Neural-network predictions (not simulated directly)

CaSrPtO3 (P63mc) by ML-r2SCAN -> mean phonon frequency 282 cm-1
BCr6Pd7Ti9 (R3) by ML-PBEsol -> density of states at the Fermi level 0.80 per eV per atom
As4Cr3O14Sr (P21/c) by ML-r2SCAN+U shifted to the HSE06 gap -> Abbe number 35.6
Ca2Si6Ni11Rh (P63/mmc) by ML-r2SCAN -> widest phononic band gap 23 cm-1
AsBiO6Sr (P312) by ML-r2SCAN shifted to the HSE06 gap -> ordinary refractive index at 589 nm 2.03
Pd2Pt5Si (Pbam) by ML-r2SCAN -> density of states at the Fermi energy including spin-orbit interaction 0.84 per eV per atom
AlO2Zr (P63/mmc) by ML-r2SCAN -> cell volume per atom 11.7 Å³/atom
Ag4Al2Mg (R-3m) by ML-r2SCAN -> reflectance at a wavelength of 650 nm 72.0 %
Co2La4PtRh (P2/m) by ML-r2SCAN -> elastic stiffness constant C33 84 GPa
CdFHg2KLa2O6 (P-31c) by ML-r2SCAN shifted to the HSE06 gap -> birefringence at 589 nm 0.119
La4O8Si (Pnma), at T = 300 K by ML-r2SCAN -> % of heat-carrying phonon scattering from 4ph processes 9.0
InLa6Y (P4/mmm) by ML-r2SCAN -> energy of the lowest plasmon mode 10.4 eV